Wherever a method is named below, the value is a machine-learned estimate of what it would give, not a calculation or measurement. Some random noise has been added.

ML-predicted HSE06 hybrid DFT puts the neutral binding energy (referenced to the two isolated neutral defects, positive if pairing is favoured) for the nearest-neighbour pair of one W atom adsorbed on the sheet and the V_S defect in 1L-WS2 at about 2.2 eV.
In the case of a pair made of an As vacancy and a substitutional Ni impurity at the Ga site in gallium arsenide, the binding energy (positive if they attract) (between neutral defects) from ML-predicted HSE06 hybrid DFT is 1.3 eV.
In the case of the Bi_Mo–N_S pair in 2H-MoS2, the association energy (neutral defects, positive means attraction) from ML-predicted HSE06 hybrid DFT is 0.5 eV.
In ML-predicted HSE06 hybrid DFT, the association energy for neutral pair from neutral constituents (energy cost of separating the pair) associated with Re on Ce's site next to Si on O's site in ceria (CeO2) (Fm-3m) is 2.9 eV.
We report the ML-predicted HSE06 hybrid DFT Eb (neutral pair from neutral constituents, positive if bound) for a pair made of a bismuth-for-oxygen substitution and a sodium-for-yttrium substitution (Bi_O–Na_Y) in C-type yttria as 3.70 eV.
The entry for the Fe_Zn–Cl_i pair in wurtzite ZnO (P6_3mc) records the ML-predicted HSE06 hybrid DFT binding energy E_b (positive means attraction) for neutral defects as 3.3 eV.
ML-predicted HSE06 hybrid DFT | a defect pair of substitutional Ta on the Sc site and substitutional Li on the Sc site (Ta_Sc–Li_Sc) in C-type Sc2O3 | pairing energy (positive means attraction) for neutral pair from neutral constituents | about 5.3 eV
The ML-predicted HSE06 hybrid DFT binding energy of the complex for neutral pair from neutral constituents (> 0 is attractive) for the complex formed by Ta at an interstitial site and a Hf substitutional on Zr (Ta(i)–Hf(Zr)) in monoclinic O2Zr is 0.56 eV.
The predicted pairing energy for neutral defects (positive means attraction) for the complex formed by interstitial vanadium and interstitial H in bromellite (BeO), using ML-predicted HSE06 hybrid DFT, is 1.1 eV.
The ML-predicted HSE06 hybrid DFT result for the binding energy (positive if they attract) (between neutral defects) of Ba on B's site next to S on N's site in BN (F-43m) is 2.49 eV.
With the ML-predicted HSE06 hybrid DFT functional, the binding energy (positive if they attract) (between neutral defects) for a vacancy of As next to interstitial W in zinc-blende GaAs (F-43m) works out to about 2.4 eV.
Density functional theory with ML-predicted HSE06 hybrid DFT puts the binding energy (positive if they attract) (between neutral defects) for Cr on Al's site next to interstitial C in zinc-blende AlAs (F-43m) at 2.6 eV.
The short answer is that the ML-predicted HSE06 hybrid DFT binding energy (positive if they attract) (between neutral defects) for the (O_i–Pt_i) defect complex in ordered Hf0.5Zr0.5O2 (Pc, modeled as an ordered alloy) is 3.27 eV.
Modelling a substitutional Sr impurity at the Zn site neighboring an O monovacancy in wurtzite ZnO with ML-predicted HSE06 hybrid DFT, one finds that the binding energy (positive if they attract) (between neutral defects) is 0.35 eV.
Note that the ML-predicted HSE06 hybrid DFT binding energy for neutral defects (positive = bound) for a vacancy of Ga next to Ag on Ga's site in CuAu-I ordered InGaAs2 (P-4m2, an ordered alloy) is 0.3 eV.
Question: For B at an interstitial site paired with Bi substituting for O in alpha-quartz silica (P3221), what is the pairing energy for neutral defects (positive if bound) in ML-predicted HSE06 hybrid DFT? Answer: 3.1 eV.
